# Values estimated by a neural network for real and hypothetical materials (not calculations)

Compound; Theory; Remark; Work of separation (WoS) [J/m2]
Zn (0001) coating on LiF (001); ML-r2SCAN+rVV10; this method failed a lab check; 0.28